Surrogate-model predictions

Task: estimate the surrogate HSE06 result for the Cu-on-Al substitution as a nearest neighbour of one H atom in an interstitial position in α-Al2O3.
Answer: binding energy evaluated at the conduction band's bottom -0.41 eV